Estimated by a model fitted to DFT

Ibam V6Si5(011) on Cmcm Pd3Te2(010) by ML-estimated r2SCAN+rVV10 => W_sep 2.73 J/m2
IrO2(101) on a TbTe(100) substrate by ML-estimated r2SCAN+rVV10 => W_sep 2.54 J/m2